Estimates from a network trained on simulations for materials that may not exist

Zn₆Tl₆GeS₁₈ (No. 131), temperature: 300 / ML-r2SCAN+rVV10 / mean lattice thermal conductivity with one isotope of each element at 300 K by the Boltzmann equation in r2SCAN: 0.46 W/(m K)
FeY₃Si₃ (No. 12), pair of Fe_Si and Si_Fe antisite defects, charge: 0 / ML-DFT (r2SCAN) / energy to exchange two nearby atoms: 1.84 eV
In2SiS3 (Cc), In and Si on each other's sites, charge: 0 / ML-DFT (r2SCAN) / energy to exchange two nearby atoms: 1.45 eV
MoAl₁₆As₁₄N₃ (No. 15) / ML-DFT (r2SCAN) / mean linear thermal expansion at 300 K: 4.8 ppm/K
Fm3̄m CsF (100)/F4̄3m ZnS (100) stack / ML-r2SCAN+rVV10 (remark: this method failed a lab check) / work of separation: 0.63 J/m²
Co₃B/InGaP₂ (001) stack / ML-r2SCAN with HSE06 band edges (remark: this method failed a lab check) / electron barrier: 0.80 eV
Co₄Fe₄MnTi₃Si₄ (No. 225), (211) facet / ML-DFT (r2SCAN) / work function: 4.05 eV
BiSn₂Ba₂Sb₃S₁₂ (No. 4), (101̄) facet, from the bulk band edges / ML-DFT (r2SCAN) / ionization energy: 5.53 eV
P6̄m2 MoC (101̄0)/Pnma Co₂Si (101) stack / ML-r2SCAN+rVV10 (remark: this method failed a lab check) / work of separation: 5.05 J/m²
In₃PbS₅ (No. 12), (010) facet, from the bulk band edges / ML-hybrid DFT (HSE06) / ionization energy: 5.86 eV
Na2MnI2Cl2 (C2/m) / ML-r2SCAN+U+rVV10 / electron effective mass: 2.19 electron masses
Ge₂TeSe (No. 166) / ML-HSE06 with spin-orbit coupling where it matters, averaged at 300 K, over all directions / mean hole mass in HSE06: 0.120 mₑ
GaCd₄VAlLi₅S₁₂ (No. 22) / ML-hybrid DFT (HSE06) / predicted band gap: 2.00 eV
NbLi₃S₄ (No. 217), substitutional O impurity at the S site / an ML model of the study of a defect (r2SCAN, against HSE06's band edges) (remark: further charges may be stable) / defect's formation energy in mid-gap, under the growth that favours it: 0.86 eV
BeSc2SiO6 (P21/c), at 300 K / ML-DFT (r2SCAN) / isotopically pure lattice thermal conductivity: 10.2 W/(m K)
CoLa₂Si₂ (No. 12), (001) facet / ML-RPBE / adsorption energy of N by RPBE: -1.11 eV
Sb (0001)–MoSi₂ (110) interface / ML-r2SCAN+rVV10 (remark: this method failed a lab check) / work of separation: 1.15 J/m²
Mn₂SrP₂ (No. 139) / ML-DFT (r2SCAN) (remark: without LO-TO splitting) / highest zone-center phonon: 316 cm⁻¹
Mg2ZnSiPdO7 (Imma) / ML-hybrid DFT (HSE06) / electronic permittivity: 4.13
Sr3Sc2ZrAs6 (C2/m) / ML-r2SCAN+rVV10 / plasma frequency: 2.91 eV
Ir₂BaAsP (No. 107) / ML-DFT (r2SCAN) / predicted band gap: 0.00 eV
WNaO₂ (No. 166) / ML-DFT (r2SCAN) / predicted band gap: 0.57 eV
CrLa₆Ge₂S₁₄ (No. 29) / ML-DFT (r2SCAN) / shear modulus: 31.1 GPa
In₂YLa (No. 123), (102) facet / ML-DFT (r2SCAN) / work function: 3.39 eV